| crystal | space group | case | functional | remark | result |
|---|---|---|---|---|---|
| Y₂Au/O-terminated diamond(100) interface | - | - | ML-r²SCAN with HSE06 band edges | this method failed a lab check | Schottky barrier to the conduction band 4.0 eV |
| AsBNb | P-3m1, no. 164 | - | ML-r²SCAN+rVV10 | - | free-carrier plasma frequency 2.9 eV |
| Sn₅Ge₆ (tin germanide) | R3m, no. 160 | - | ML-r2SCAN | - | E_form 0.1 eV atom⁻¹ |
| SnS monolayer in contact with Pd(100) | - | - | ML-r²SCAN+rVV10 with HSE06 band edges | this method failed a lab check | Schottky barrier to the conduction band 0.8 eV |
| intermetallic TiZrMoAu | P4mm, no. 99 | - | ML-r2SCAN | - | E_form -0.4 eV atom⁻¹ |
| Ta₃B (tantalum boride) | P2/m, no. 10 | - | ML-r2SCAN | - | E_form -0.4 eV atom⁻¹ |
| Cs5LiAs2 | P63/mmc | (0001) surface | ML-r²SCAN+rVV10 | - | VBM depth below vacuum 1.7 eV |
| D8m V₅Si₃(100)/scheelite CaWO₄(101) | - | - | ML-r²SCAN+rVV10 | this method failed a lab check | work of separation per unit area 1.7 J/m2 |
| Y₆MgSn₂S₁₄ (yttrium magnesium tin sulfide) | P3, no. 143 | - | ML-r²SCAN and r²SCAN+rVV10 | - | low-frequency dielectric constant 17 |
| Na₂Hf₃Ag₄Te₉ (sodium hafnium silver telluride) | P2₁/m, no. 11 | - | ML-r²SCAN and r²SCAN+rVV10 | - | low-frequency dielectric constant 21 |
| intermetallic NaW₆Ti₈ | R-3, no. 148 | - | ML-r2SCAN | - | B_0 131 GPa |
| P63/mmc C(0001) on Pm-3m LaMg(100), fit 2 | - | - | ML-r²SCAN+rVV10 | this method failed a lab check | work of separation per unit area 1.3 J/m2 |
| interface of CdS with InAs₁₋ₓSbₓ (x = 0.125), coherently strained to (001)-oriented GaSb | - | - | ML-HSE06 with spin–orbit coupling | this method failed a lab check | ΔE_c (InAs₀.₈₇₅Sb₀.₁₂₅ relative to CdS) -0.4 eV |
| glassy Hf₃₂H₆₈ (2.896 g/cm3) | - | - | ML-r²SCAN+rVV10 | a learned potential made the glass | modulus of elasticity 269 GPa |
| melt-quenched amorphous Fe₇₅Cu₉Si₇B₉ | - | - | ML-r2SCAN | a learned potential made the glass | mass per unit volume 7.4 g/cc |
| amorphous Te37Hf33Al30 oxide | - | - | ML-r2SCAN | a learned potential made the glass | static relative permittivity ε_r 14 |
| intermetallic Ti₂RuBi (001) surface | P4/nmm, no. 129 | - | ML-r2SCAN | - | work function 4.3 eV |
| BaO₁₀P₂V₂ | Fdd2, no. 43 | - | ML-r²SCAN+U and HSE06 | - | clamped-ion dielectric permittivity ε(∞) 3.4 |
| intermetallic Ba₃Pd₂In₉ | Immm, no. 71 | - | ML-r2SCAN | - | B_0 45 GPa |
| CaCoGeMgY₃ | P3m1, no. 156 | - | ML-r2SCAN | - | E_form -0.3 eV atom⁻¹ |
| ZnInGaO₄ (zinc indium gallium oxide) | R3m, no. 160 | Sn_In | ML-r²SCAN with HSE06 band edges | further charges may be stable | donor level (0/+) above E_v 3.0 eV |
| F₆SbTl | P4₂/mcm, no. 132 | - | ML-HSE06 | - | predicted bandgap 5.6 eV |
| TaN(10-11) (P-62m)/β-ZrMo₂O₈(001) contact, fit 2 | - | - | ML-r²SCAN+rVV10 with HSE06 band edges | this method failed a lab check | Schottky barrier to the conduction band 0.5 eV |
| amorphous SiO₂–HfO₂ dielectric stack incorporating a layer of Pb–Sr–O with cation fractions of 50% Pb and 50% Sr | - | - | ML-r2SCAN | a learned potential made the glass; this method failed a lab check; the HfO2 is largely crystalline | ΔVt -1.10 V |